According to ML-r²SCAN, tetragonal Ni6GaSb in P4/mmm, No. 123 has a r.m.s. Fermi speed of 1.88 ×10⁵ m/s. According to ML-r²SCAN, cubic FeZn26C27 in F-43m, No. 216 has an energy gain of the FM state over the most stable alternative spin configuration of -3 meV per magnetic atom.